Machine-learning estimates, not calculations

hexagonal MoN(10-10) deposited on hexagonal Pt<sub>2</sub>Si<sub>3</sub>(10-10) | ML-estimated r2SCAN+rVV10 | interfacial work of separation: 2.38 J/m2
monoclinic Ta<sub>2</sub>O<sub>5</sub>(100) deposited on orthorhombic FeP<sub>2</sub>(010) | ML-estimated r2SCAN+rVV10 | interfacial work of separation: 1.4 J/m2
I-4 Zr3Te(110) on Pm-3m TiRe(100) | ML-estimated r2SCAN+rVV10 | interfacial work of separation: 5.37 J/m2
P4/nmm HfSiS(001) on I-43d Bi4Ge3O12(100) | ML-estimated r2SCAN+rVV10 (remark: this method failed a lab check: work of separation) | interfacial work of separation: 0.62 J/m2
cubic ScPd<sub>3</sub>(111) deposited on fcc Pd(100) | ML-estimated r2SCAN+rVV10 | interfacial work of separation: 3.61 J/m2
hexagonal Sm(0001) deposited on tetragonal La<sub>2</sub>O<sub>2</sub>Te(101) | ML-estimated r2SCAN+rVV10 (remark: this method failed a lab check: work of separation) | interfacial work of separation: 1.08 J/m2
hexagonal AlN(0001)A deposited on orthorhombic LiC(101) | ML-estimated r2SCAN+rVV10 | interfacial work of separation: 1.31 J/m2
tetragonal Hf<sub>3</sub>Ge(100) deposited on CsCl-type HoHg(110) | ML-estimated r2SCAN+rVV10 | interfacial work of separation: 2.83 J/m2
bcc Ta(110) deposited on cubic Fe<sub>4</sub>N(111) | ML-estimated r2SCAN+rVV10 | interfacial work of separation: 4.82 J/m2
P4/mmm TaRu(111) on P63/mmc Sr(10-11) | ML-estimated r2SCAN+rVV10 | interfacial work of separation: 2.87 J/m2
I4/mmm In(101) on R-3m Sr2NI(0001) | ML-estimated r2SCAN+rVV10 (remark: this method failed a lab check: work of separation) | interfacial work of separation: 0.26 J/m2
Si-terminated RuSi(111) (caesium chloride structure)/Cu(111) interface | ML-estimated r2SCAN+rVV10 (remark: this method has passed no lab check, and failed one on pairs that react) | interfacial work of separation: 3.16 J/m2